Output of a DFT surrogate for real and hypothetical materials

| Crystal | Symmetry | System | Method | Result |
|---|---|---|---|---|
| Sc3P3TiSe8 | R-3m | - | ML-r2SCAN+rVV10 | bulk modulus 42.5 GPa |
| Ac6NpAs3HO20 | P-4 | - | ML-r2SCAN | mean lattice thermal conductivity with one isotope of each element at 300 K by the Boltzmann equation in r2SCAN 2.29 W/(m K) |
| Cs6BaEuSnPd3 | Pnma | Eu vacancy (V_Eu) diffusion, ion charge: 2, path: the easiest | ML-r2SCAN+rVV10 on a learned potential's paths | migration barrier 1.16 eV |
| MgTi3O8 | C2/c | neutral O monovacancy, O-rich | ML-r2SCAN | defect formation energy 0.12 eV |